Neural-network predictions.

PbGe15O32 (C2), neutral O vacancy, O-rich / ML-r²SCAN / defect formation enthalpy ΔHf: 2.2 eV
tetragonal B2CNi2Re (I4/mmm, no. 139), neutral boron vacancy defect (Vac_{B}), B-rich / ML-r²SCAN / defect formation enthalpy ΔHf: 1.0 eV